Estimates for ideal, clean interfaces

At the ML-estimated r2SCAN+rVV10 level, a cubic FeCo (110)/tetragonal CoSn2 (100) junction shows an ideal work of separation (W_sep) of 2.4 J/m^2.